formula; space group; case; theory; remark; result
film of CuTe on Ge (100); -; -; ML-r2SCAN with HSE06 band edges; this method failed a lab check; n-type barrier height 0.45 eV
MnCo₂Ga₃; P4/mmm; -; ML-r2SCAN meta-GGA; -; bare plasma frequency ωpl 3.78 eV
Sr₇Pd(BO₃)₆; R3̄; -; ML-r2SCAN meta-GGA; -; hole mass 11.4 m₀
CH8BLiN2O; C2/c; O migration by the vacancy mechanism, charge: -2, path: the easiest; ML-r2SCAN on a learned potential's paths; -; migration energy 1.15 eV
CoGeWO₆; P3̄1c; -; ML-r2SCAN+U; -; G-modulus 72 GPa
In0.75Al0.25As/In0.6875Al0.3125As0.25P0.75 on GaSb(001); -; -; ML-HSE06+SOC; this method failed a lab check; conduction band offset ΔEc (positive if lower in In₀.₇₅Al₀.₂₅As) 0.40 eV
CaNbV₂N₅; Cmcm; -; ML-r2SCAN meta-GGA; -; incompressibility 191 GPa
MgHf₆N₈; Fm3̄m; -; ML-r2SCAN meta-GGA; -; G-modulus 178 GPa
amorphous P41Si41Zr10Ni8 oxide; -; -; ML-r2SCAN meta-GGA; a learned potential made the glass; DC dielectric constant 5.37
interface between largely disordered SiW and Al₂O₃, interfacial oxygen 4.5 nm⁻²; -; -; ML-r2SCAN meta-GGA; "a learned potential made the glass; this method failed a lab check"; effective workfunction Φ_eff 4.61 eV
Bi₀.₅Y₀.₅GaO₃/Y₀.₅La₀.₅ScO₃, strained to Ba₀.₅Pb₀.₅Zr₀.₅Ge₀.₅O₃ (001); -; -; an ML model of a dielectric-dependent hybrid+SOC; this method failed a lab check; valence band offset ΔEv (positive if lower in La₀.₅Y₀.₅ScO₃) 0.80 eV
BaSr₃Pd(001) surface; I4mm; -; ML-r2SCAN meta-GGA; -; γ_surf 0.34 J m-2